Rough figures, taken from calculations and perturbed at random

formula & symmetry & system & theory & remark & result \\
\hline
hexagonal La$_2$O$_3$ & No. 164 & $\mathrm{F_{i}}$ diffusion, charge state -1 & approximate r2SCAN meta-GGA & - & (0 0 1) in-plane migration barrier 1.33 eV \\
Si & Fd-3m & O migration by the vacancy mechanism, diamond-cubic, on Si's site, paired with a vacancy of Si, charge -1, unpaired electrons: 1 & approximate HSE06 hybrid DFT & The program warned of excitonic_instability at the lowest form or on the highest hop, so an electronic state may not be the lowest; In HSE06 the form with 3 unpaired electrons is 0.09 eV lower, and its own barrier is 2.28 eV & 3D migration energy barrier E$_m$ 1.84 eV \\